Machine-learning estimates for known or invented materials (not simulated directly)

At the ML-r2SCAN meta-GGA level, Gd₄TiO₄Se₄ in C2/m, #12 (for T = 300 K) shows a median free path (heat carriers) of 17 nm.
At the ML-r2SCAN meta-GGA level, BaMgMnS₃ in Cmcm, #63 shows a hydrostatic bulk modulus of 50 GPa.
According to ML-r2SCAN meta-GGA, LaGa₅ in F4̄3m, #216 has a reflectance (dip in reflectance) of 66 %.
According to ML-r2SCAN meta-GGA, V₁₈Ni₂As₃Pd in Pm3̄, #200 has a hydrostatic bulk modulus of 200 GPa.
According to ML-r2SCAN meta-GGA, HMnO₄ in Pnma, #62 has a universal anisotropy index of 2.1.
According to ML-r2SCAN meta-GGA, Sr₂Ni₄AuSi₃ in P4̄m2, #115 has a lowest plasmon of 14 eV.
At the ML-r2SCAN+U level, Cs₃LaMgUF₁₄ in P1̄, #2 shows a lead of parallel spins over the best other order of 1 meV per magnetic atom.
At the ML-r2SCAN meta-GGA level, RbCu₂VTe₄ in Ama2, #40 shows an electron mass (along c) of 2.5 m_e.